Rough figures, taken from calculations and perturbed at random

- Si2N2O [Cmc21], vacancy left by a missing O atom immediately neighbouring N occupying one O site: approximate HSE06 charge-conserving binding energy for N_O(0) + v_O(+2) → N_O–v_O(+2) -0.19 eV
- periclase (MgO), Ga on Mg's site next to Ga on Mg's site: approximate HSE06 binding energy (positive if they attract) (Ga_Mg(-1) + Ga_Mg(-1) → Ga_Mg–Ga_Mg(-2)) -0.32 eV
- monoclinic HfO2, nearest-neighbour configuration of the F_i defect and substitutional Y on the Hf site: approximate HSE06 (remark: Y_Hf–F_i(0) can rearrange into a lower defect; the host may rearrange around Y_Hf–F_i(0); Y_Hf–F_i can rearrange into a lower defect; F_i(+1) can rearrange into a lower defect; F_i can rearrange into a lower defect) binding energy of the 0 complex 0.96 eV
- wurtzite AlN, Ga_Al-V_Al complex: approximate HSE06 (remark: Ga_Al–v_Al can rearrange into a lower defect; v_Al can rearrange into a lower defect) binding energy of the -3 complex -0.01 eV